# Predictions of a model fitted to DFT for real and hypothetical materials (not simulated directly)

crystal	symmetry	functional	r²SCAN bandgap excluding SOC [eV]
triclinic Ca1 H6 O16 S4	P1̄	ML-r2SCAN	6.89
monoclinic Na6 O7 Si2	C2/m	ML-r2SCAN	4.16
orthorhombic Rb2 Se2 Te1	Cmc2₁	ML-r2SCAN	1.05
tetragonal Cd1 Cl4 Na2	I4̄2m	ML-r2SCAN	4.37
Rb2NaVSe4	Fddd	ML-r2SCAN	1.42
tetragonal Ac1 Bi1 O2 Te1	I4mm	ML-r2SCAN	1.19
orthorhombic Be1 F2	Ibam	ML-r2SCAN	8.42
triclinic Ca4 Ge6 O25 Si2 Sr1 Zr2	P1	ML-r2SCAN	4.61
CsAs4O6Br	P6/mmm	ML-r2SCAN	3.72
monoclinic As1 Ge3 P2	C2/m	ML-r2SCAN	0.74
trigonal Ba1 Ir2 P2	P3₂21	ML-r2SCAN	0.20
orthorhombic Mn2 S5 Sc2	C222₁	ML-r2SCAN	1.15
monoclinic H6 O4 P5 S3	C2/c	ML-r2SCAN	3.36
Rb2Li7HS5	Ama2	ML-r2SCAN	3.57
monoclinic Br4 Cl2 Cs2 Ti1	C2/m	ML-r2SCAN	1.84
Rb2SiSe3	Cmcm	ML-r2SCAN	2.21